Machine-learning estimates, not calculations

Within ML-estimated r²SCAN+rVV10, a Rh(001)/tungsten carbide-type TaN(10−10) stack (remark: this method has passed no lab check, and failed one on pairs that react) is found to have a work of separation of 3.19 J/m².
I4$_1$/amd ZrSiO$_4$(100) on a P6$_3$/mmc ScAl$_3$C$_3$(0001) substrate was studied in ML-estimated r²SCAN+rVV10, where its work of separation equals 1.79 J/m².
Within ML-estimated r²SCAN+rVV10, P2$_1$3 PtAl(111) on a P4$_1$2$_1$2 SiO$_2$(001) substrate (remark: this method failed a lab check: work of separation) is found to have a work of separation of 2.05 J/m².
Within ML-estimated r²SCAN+rVV10, Im-3m Mo(110) on a R-3m KErTe$_2$(11-20) substrate (remark: this method failed a lab check: work of separation) is found to have a work of separation of 1.62 J/m².